Estimates from a network trained on simulations for known or invented materials (not first-principles results)

crystal; theory; remark; φBn [eV]
NbIr3 on Ge(001); ML-r²SCAN with HSE06 band edges; this method failed a lab check; 0.55
Pd₅B₂/AlGaN₂ (101̄0) stack; ML-r²SCAN with HSE06 band edges; this method failed a lab check; 1.85